Surrogate-model predictions

Formula  Theory  Remark  Result
Fm-3m ZrB12(111) on R-3m KLaTe2(0001)  estimated r2SCAN+rVV10  this method failed a lab check: work of separation  work of separation per unit area 0.56 J/m²
Immm Ti3B4(001) on P63/mmc Cd(10-10)  estimated r2SCAN+rVV10  -  work of separation per unit area 2.35 J/m²
copper(111)/platinum(100) interface  estimated r2SCAN+rVV10  -  work of separation per unit area 4.15 J/m²
vanadium aluminum carbide (0001)/Ge₂ON₂(010) interface  estimated r2SCAN+rVV10  this method failed a lab check: work of separation  work of separation per unit area 3.82 J/m²
iron(110) deposited on sodium tantalate (010)  estimated r2SCAN+rVV10  this method failed a lab check: a work of adhesion's change between two substrates  interface separation energy 0.72 J/m²
titanium monoboride (210)/beryllium oxide (11-20) interface  estimated r2SCAN+rVV10  this method failed a lab check: work of separation  work of separation per unit area 1.79 J/m²
ZrNi₃(10-10)/copper indium sulfide (110) interface  estimated r2SCAN+rVV10  this method failed a lab check: work of separation  work of separation per unit area 2.18 J/m²
beryllium(0001) deposited on magnesium fluoride (100)  estimated r2SCAN+rVV10  this method failed a lab check: a work of adhesion's change between two substrates  interface separation energy 0.26 J/m²